orthorhombic Li2HfS3 (Cmce) by ML-HSE → index of refraction 2.44
monoclinic LiLa2CoO6 (P21/c) by ML-HSE → index of refraction 2.41
triclinic Sr4Nb2Sb2S3O9 (P1) by ML-r²SCAN → index of refraction 2.33
tetragonal Ca2MgFe2O6 (I4/mmm) by ML-HSE → index of refraction 2.04
orthorhombic CaGa4O7 (Imma) by ML-HSE → index of refraction 1.82
monoclinic Ni2Ta2O7 (C2/m) by ML-HSE → index of refraction 1.98
Ag2Bi4Se11 (P-1) by ML-r2SCAN, of the electrons alone, at long wavelengths → index of refraction 3.93
Ba2SiO2S2 (P21/m) by ML-r2SCANh, of the electrons alone, at long wavelengths → index of refraction 1.93
hexagonal ordered Sr0.5Ca0.5Mn2F10 (P63/mmc) by ML-HSE → index of refraction 1.532
rhombohedral Yb3GeO6 (R3) by ML-HSE06, on the structure from r2SCAN+U+rVV10, of the electrons alone, at long wavelengths → index of refraction 2.04
tetragonal bismuthyl chloride (BiOCl) (P4/nmm) by ML-HSE → index of refraction 2.31
NaCrSn2O6 (C2/c) by ML-HSE → index of refraction 1.88